Rough figures, taken from calculations and perturbed at random

## sapphire (Al2O3), nearest-neighbor pair of a C_O substitution and C replacing an O atom
approximate HSE06 results
remark: C_O–C_O(-4) may not be converged; a level of C_O–C_O may be missing
-2/-4 level relative to the VBM: 6.11 eV